* FeBe16Sn7Ge8P32 (P-4): ML-r2SCAN density ρ 3.63 g cm⁻³
* Lu6IrO12 (R-3): ML-r2SCAN hole effective mass m_h* in the (001) plane 5.6 m_e
* Re3Bi2Sb (Immm): ML-r²SCAN+rVV10 binding energy per atom relative to free atoms (SOC included) 4.53 eV atom⁻¹
* Zr-Re-Al-Bi compound Zr2Re5AlBi2 (P4/mbm): ML-r2SCAN mean interband ε″ (800–2500 nm) 30.3
* strontium iron titanium oxide (SrFe30TiO32) (P4/mmm): ML-r²SCAN+U shifted to the HSE06 gap E_onset (direct absorption, α = 10/μm) 2.78 eV
* BeIn6O14 (Fdd2): ML-r²SCAN+rVV10 shifted to the HSE06 gap E_onset (direct absorption, α = 10/μm) 4.30 eV
* O14 Pt1 Si2 Sr8 (C2): ML-r2SCAN average energy of the polar longitudinal-optic modes 42.6 meV
* As1 Be1 P1 Si1 (Cc), nickel atom occupying a beryllium lattice site: ML-r²SCAN with HSE06 band edges (remark: further charges may be stable) (0/-1) CTL below the CBM 0.61 eV
* Cl20 Cu3 Ir5 Rb6 S2 (P4/n): ML-r²SCAN shifted to the HSE06 gap real part of the complex refractive index at 589 nm 2.44
* Al5Zr (P4/mmm): ML-r2SCAN bulk resistivity × electron mean free path 11.7 ×10⁻¹⁶ Ω m²
* titanium vanadium carbide (TiV5C4) (C2/m): ML-rev-vdW-DF2 net magnetic moment μ 0.000 μB/atom
* Ca-Au-Bi compound Ca8AuBi5 (I-4): ML-r²SCAN+rVV10 shifted to the HSE06 gap E_onset (direct absorption, α = 1/μm) 1.05 eV
* Y-Ni-Sn compound Y2Ni2Sn (Immm): ML-r2SCAN elastic stiffness C44 29.2 GPa
* B2 In1 La1 O6 (Pbcm): ML-r2SCAN wavenumber ν̃ of the most intense IR line 1308 1/cm
* B2 F8 Ni1 (C2/c): ML-r²SCAN+rVV10 and r²SCAN IR intensity of the most intense mode 1155 km/mol
* Fe4AgIn5 (P4/mmm): ML-r2SCAN volume-normalized absorption cross section of a small nanosphere in water (400–700 nm) 13.9 μm²/μm³